Estimates, from a fitted model

For each compound: ML-estimated band gap energy [electron volts]; ML-estimated Young's modulus [GPa]; ML-estimated melting point [K]; ML-estimated volume per atom [Å³ per atom]
PbBiO2I0.01Br0.99: 2.45, 57, 1100, 21
Cu2.91Zn0.09NO0.396: 1.60, 81, 1200, 12.4
Li2Zn2Se3 (lithium zinc selenide): 2.99, 64, 1300, 21
IO2SbSr: 3.23, 49.9, 1200, 22
KNd9(Cd2Se9)2: 1.92, 56, 1600, 28
SmNb3O9: 3.53, 180, 1800, 12.6
K2ZrBr2Cl4: 3.69, 21.0, 900, 30
monoclinic Zr0.85Ti0.15Se2O6 (#14): 4.01, 56, 1000, 15.0
tetragonal I0.11BiBr0.89O (#129): 2.26, 55, 880, 21
Li18MoO22Te2Zn6: 3.46, 101, 1300, 10.7
Ag2MgS4Si: 3.27, 49.0, 1200, 21
CsO6P2Rb: 7.07, 33.7, 980, 17.7
O5RuV: 0.78, 90, 1100, 13.0
RbScTe3O8: 3.83, 52, 1200, 17.2
As2BiS6Tl: 1.56, 34.6, 790, 24
Na4.5Cs0.5CoHO4: 2.17, 49.1, 990, 14.3